ML-HSE06 predicts that a Mg-on-Al substitution (Mg<sub>Al</sub>) in Al<sub>8</sub>SbAs<sub>7</sub> (F-43m, no. 216) (remark: further charges may be stable) has a transition level above valence band (0/-1) of 0.3 eV.
ML-PBEsol predicts that Mg2PtAuFeSb (P-31m) has a shear modulus of 30 GPa.
ML-r2SCAN predicts that a neutral Zr vacancy (Vac<sub>Zr</sub>) in ZrV<sub>2</sub>Zn<sub>4</sub> (I4/mmm, no. 139) (Zr-rich) has a formation energy of 3.2 eV.
ML-HSE06 gives Li2Mo2O7 (P-1) an electronic permittivity of 3.4.
ML-r2SCAN gives non-crystalline TiNiZr (atomic ratio Ti:Ni:Zr = 57:23:20) (remark: a learned potential made the glass) a density of 5.9 g/cm³.
ML-r2SCAN+rVV10 gives Hf–Al–Sc–O glass (24.6 at.% Hf, 5.6 at.% Al, 4.9 at.% Sc and 64.9 at.% O) (remark: a learned potential made the glass) a formation energy of -3.7 eV/atom.
ML-r2SCAN gives a Tc<sub>5</sub>Al<sub>3</sub>(100) slab (I4/mcm, no. 140) a work function of 4.4 eV.
ML-r2SCAN predicts that Tc<sub>3</sub>C<sub>2</sub> (R-3m, no. 166) has a shear modulus of 210 GPa.
ML-HSE06 gives V<sub>6</sub>IrGe (P-4m2, no. 115) an estimated band gap of 0.0 eV.
ML-r2SCAN predicts that KVO<sub>3</sub> (Pbcm, no. 57) has a hole mass of 6 m_e.
ML-r2SCAN predicts that Al2Ti5N3 (R-3m) has an estimated band gap of 0.0 eV.
ML-r2SCAN+rVV10 gives a neutral Zr vacancy (V<sub>Zr</sub>) in Hf<sub>2</sub>ZrIn<sub>6</sub>S<sub>15</sub> (C2/c, no. 15) (Zr-rich) a formation energy of 8.0 eV.